Machine-learning estimates, not calculations

Within ML-predicted r2SCAN+rVV10, MnIr(110) on Ba3SiO5(110) (remark: this method failed a lab check: work of separation) is found to have a work of separation of 1.54 J/m².

P213 PdGa(100) on Pnma Ca2Ge(001) was studied in ML-predicted r2SCAN+rVV10 (remark: this method failed a lab check: work of separation), where its work of separation equals 1.77 J/m².

Within ML-predicted r2SCAN+rVV10, Ti5Si3(10-10) on Ca2Si(011) (remark: this method failed a lab check: work of separation) is found to have a work of separation of 2.13 J/m².

YSe(100) on HfSe3(001) was studied in ML-predicted r2SCAN+rVV10 (remark: this method failed a lab check: work of separation), where its work of separation equals 1.47 J/m².

Within ML-predicted r2SCAN+rVV10, the interface between Hf(0001) and Ni2B(112) (remark: this method has passed no lab check, and failed one on pairs that react) is found to have a work of separation of 5.01 J/m².

Pm-3m MgPd(100) on Pm-3n Nb3Au(100) was studied in ML-predicted r2SCAN+rVV10, where its work of separation equals 3.77 J/m².

Within ML-predicted r2SCAN+rVV10, the interface between Mo(110) and B-terminated ReB2(0001) (remark: this method has passed no lab check, and failed one on pairs that react) is found to have a work of separation of 4.78 J/m².

hexagonal Co(0001) on Zn2V2O7(110) was studied in ML-predicted r2SCAN+rVV10 (remark: this method failed a lab check: work of separation), where its work of separation equals 1.54 J/m².

Within ML-predicted r2SCAN+rVV10, LaPb3(100) on Y2BiO2(001) is found to have a work of separation of 1.95 J/m².

Within ML-predicted r2SCAN+rVV10, the interface between Zn(0001) and CoSi(001) (remark: this method has passed no lab check, and failed one on pairs that react) is found to have a work of separation of 2.1 J/m².

Within ML-predicted r2SCAN+rVV10, Cr3C2(100) on Cu2CdGeSe4(001) (remark: this method failed a lab check: work of separation) is found to have a work of separation of 2.41 J/m².

VP(10-10) on YInO3(10-10) was studied in ML-predicted r2SCAN+rVV10 (remark: this method failed a lab check: work of separation), where its work of separation equals 1.41 J/m².

Within ML-predicted r2SCAN+rVV10, P6/mmm TiB2(10-12) on P4/mbm Mo3B2(100) is found to have a work of separation of 4.95 J/m².

Within ML-predicted r2SCAN+rVV10, the interface between Zr(0001) and Ta-terminated ε-TaN-structured TaN(0001) (remark: this method has passed no lab check, and failed one on pairs that react) is found to have a work of separation of 4.74 J/m².

Fd-3m Bi2Ru2O7(111) on P63mc ZnS(10-10) [4H polytype] was studied in ML-predicted r2SCAN+rVV10 (remark: this method failed a lab check: work of separation), where its work of separation equals 1.06 J/m².

Within ML-predicted r2SCAN+rVV10, TiRe(111) on CuSe2(010) is found to have a work of separation of 4.09 J/m².